Machine-learning estimates, not calculations

| Crystal | Symmetry | Case | Functional | Remark | Result |
|---|---|---|---|---|---|
| monoclinic ZrO2 | - | Al atom at an interstitial site with charge -1 | ML-r2SCAN | - | activation energy for migration 2.14 eV |
| alpha-Al2O3 | R-3c | one B atom in place of a host Al atom with substitutional N on the O site as its nearest neighbour | ML-predicted HSE06 | - | complex binding energy with E_F at the valence band's top 1.71 eV |
| hexagonal GaN | - | interstitial Ni and interstitial H on neighbouring sites | ML-HSE06 | - | binding energy of the +3 complex -0.9 eV |
| ZnTe | F-43m | Ge in interstitial configuration carrying total charge +2, zinc-blende | ML-r2SCAN | - | long-range migration barrier 1.03 eV |
| rutile SnO2 | - | Si at a site normally held by Sn adjacent to Ga on the Sn sublattice | estimated HSE06 | shallow levels aren't counted | transition level below conduction band (+1/0) 2.31 eV |
| wurtzite AlN | - | Be interstitial paired with interstitial H | ML-HSE06 | - | pair binding energy at total charge -1 0.34 eV |
| Hf0.5Zr0.5O2 in hafnia's polar orthorhombic form, with Hf and Zr in alternate (001) planes | - | Ge on Zr's site next to a vacancy of Zr | ML-HSE06 | - | binding energy of the neutral pair 0.71 eV |
| zinc-blende CdTe | - | diffusing Mo interstitials in the +1 charge state | ML-predicted r2SCAN | - | rate-limiting migration barrier 0.79 eV |